A fitted model's guesses for materials that may not exist.

Within ML-r2SCAN, amorphous W33Fe46B21 (remark: a learned potential made the glass) is found to have a density of 12.4 g cm⁻³. Within ML-r2SCAN, glassy Fe0.55Zr0.2Co0.08Si0.17 (remark: a learned potential made the glass) is found to have a density of 7.0 g cm⁻³. Within ML-r²SCAN+rVV10, La0.37Ti0.37Si0.26O1.815 glass (remark: a learned potential made the glass) is found to have a density of 4.6 g cm⁻³. Within ML-r²SCAN+rVV10, amorphous K36Se31Ga33 (remark: a learned potential made the glass) is found to have a density of 3.9 g cm⁻³. Within ML-r2SCAN, Fe0.25Ti0.21W0.09B0.45 glass (remark: a learned potential made the glass) is found to have a density of 7.4 g cm⁻³. Within ML-r²SCAN+rVV10, Si0.85Zn0.15O1.85 glass (remark: a learned potential made the glass) is found to have a density of 2.5 g cm⁻³. Within ML-r²SCAN+rVV10, Sn0.69Ga0.19Hf0.07Zr0.05O1.905 glass (remark: a learned potential made the glass) is found to have a density of 6.5 g cm⁻³. amorphous Sb18Ag8Se74 was studied in ML-r²SCAN+rVV10 (remark: a learned potential made the glass), where its density equals 5.2 g cm⁻³. glassy Fe0.42Cr0.37B0.21 was studied in ML-r2SCAN (remark: a learned potential made the glass), where its density equals 6.9 g cm⁻³. glassy Ir0.45Ta0.44Al0.11 was studied in ML-r2SCAN (remark: a learned potential made the glass), where its density equals 15.9 g cm⁻³. Within ML-r²SCAN+rVV10, amorphous La39Fe35Si15Al11 oxide (remark: a learned potential made the glass) is found to have a density of 5.1 g cm⁻³. Al0.79Ga0.21O1.5 glass was studied in ML-r²SCAN+rVV10 (remark: a learned potential made the glass), where its density equals 3.6 g cm⁻³.